Formula & Space group & Case & Functional & Remark & Result \\
\hline
ZrNb₄VInPt₂ & Fmm2 & - & ML-DFT-r2SCAN & - & bulk modulus B0 180 GPa \\
Be on N-terminated diamond(111) & - & - & ML-DFT-r2SCAN & - & interfacial energy σ 3.87 J/m^2 \\
MnPdF₆ & R-3 & - & ML-r²SCAN+U & - & electron effective mass m* 3.0 m0 \\
amorphous W₀.₆Zn₀.₄O₂.₂ & - & - & ML-r²SCAN+rVV10 & a learned potential made the glass & Young's modulus (Y) 45.2 GPa \\
amorphous Si50Ti50 oxynitride with 8% N & - & - & an ML model of a learned potential & - & density ρ 3.07 g cm⁻³ \\
Ag₂Ca₃Si₃O₁₀ & Fm-3m & - & ML-DFT-r2SCAN & - & mh* 5.6 m0 \\
amorphous Se₀.₅₈Ge₀.₃₈As₀.₀₄ & - & - & ML-r²SCAN with HSE06's shift & a learned potential made the glass; this method failed a lab check & predicted Tauc gap energy ET 1.31 eV \\
tetragonal LiOH (001) on Mo₃Pd₂C (100) [P4₁32] & - & - & ML-r²SCAN+rVV10 & this method failed a lab check & separation work 1.18 J/m^2 \\
Os2Ga5Al & Cmm2 & - & ML-G0W0 with spin-orbit coupling & - & predicted band-gap energy 0.80 eV \\
Ta6C3N & R3 & - & ML-DFT-r2SCAN & - & predicted band-gap energy 0.00 eV \\
tristrontium aluminate (Sr₃Al₂O₆) & P2₁ & - & ML-r²SCAN+rVV10 & - & predicted band-gap energy 4.20 eV \\
rock salt-structured BaO (110) with a Cu (111) overlayer & - & - & ML-r²SCAN+rVV10 with HSE06 band edges & - & Ec − EF at the interface 0.96 eV \\
OsB₂ deposited on H-terminated diamond (110) & - & - & ML-r²SCAN with HSE06 band edges & this method failed a lab check & Ec − EF at the interface 4.87 eV \\
Ca₆Ge₂NS & P2₁/c & - & ML-r²SCAN, quasi-harmonic to first order & - & mean linear thermal expansion coefficient at 300 K from r2SCAN 13.4 ×10⁻⁶ K⁻¹ \\
Mg₂Sn₂As₃P & C2 & Ga_Mg, in the growth that favours it most & ML-r²SCAN+rVV10 with HSE06 band edges & further charges may be stable & defect formation energy at mid-gap 0.29 eV \\
KHgP₃O₉ & Cm & - & ML-DFT-r2SCAN & - & electron effective mass m* 0.77 m0 \\
AgCdAlTe₃ & Cc & - & ML-DFT-r2SCAN & - & electron effective mass m* 0.131 m0 \\
CrFeW & P6/mmm & - & ML-DFT-r2SCAN & - & formation enthalpy 0.25 eV/atom \\
junction between GaP and Ga₀.₇₅In₀.₂₅Sb, strained to In₀.₂₅Al₀.₇₅Sb (001) & - & - & ML-HSE06 + SOC & this method failed a lab check & band offset CBM(In₀.₂₅Ga₀.₇₅Sb) − CBM(GaP) 0.58 eV \\
BaBi₂O₄ & P-1 & - & ML-r²SCAN+rVV10 & - & mh* 3.6 m0 \\
cubic SrMnO₃ (100) on cubic TaN (100) & - & - & ML-r²SCAN+rVV10 & this method failed a lab check & separation work 4.17 J/m^2 \\
junction between Mg₀.₂₅Zn₀.₇₅Se and ZnTe₀.₅S₀.₅, strained to GaAs (001) & - & - & ML-HSE06 + SOC & this method failed a lab check & band offset CBM(ZnS₀.₅Te₀.₅) − CBM(Zn₀.₇₅Mg₀.₂₅Se) 0.34 eV \\
cubic ZnS (110) covered by rhombohedral Al₂O₃ (0001) & - & - & ML-r²SCAN+rVV10 with HSE06 band edges & - & band offset VBM(Al₂O₃) − VBM(ZnS) -1.80 eV \\
Zr-terminated orthorhombic perovskite-structured SrZrO₃ (101) with a Tl (0001) overlayer & - & - & ML-r²SCAN+rVV10 & this method failed a lab check & ideal work of separation (W_sep) 0.62 J/m^2 \\